{"compound": "K4Si4GeSbTe10", "space_group": "Immm", "method": "ML-r²SCAN+rVV10", "ΔH_f [eV/atom]": -0.45}
{"compound": "Ca4BiAsO", "space_group": "I4mm", "method": "ML-r2SCAN meta-GGA", "ΔH_f [eV/atom]": -1.85}
{"compound": "Ni3CrS4", "space_group": "Amm2", "method": "ML-r2SCAN meta-GGA", "ΔH_f [eV/atom]": -0.53}
{"compound": "LiSr3BiMg3S8", "space_group": "R-3m", "method": "ML-r2SCAN meta-GGA", "ΔH_f [eV/atom]": -1.74}